# Estimates from a network trained on simulations for known or invented materials

We ran ML-r²SCAN on Sc2Sr2O5 (space group Ima2) and found that its static dielectric constant κ is 17.
We ran ML-r²SCAN with HSE06's shift on glassy Zr10Te26S64 (remark: a learned potential made the glass; this method failed a lab check) and found that its predicted optical band gap (Tauc) is 1.0 eV.
We ran ML-r²SCAN+rVV10 on the Os(10-10)/monolayer PdS2 contact and found that its rigid work of separation is 4.2 J m-2.
We ran ML-r²SCAN on LuMoP3O12(001) (space group P21/c) and found that its E_vac − E_VBM is 8.0 eV.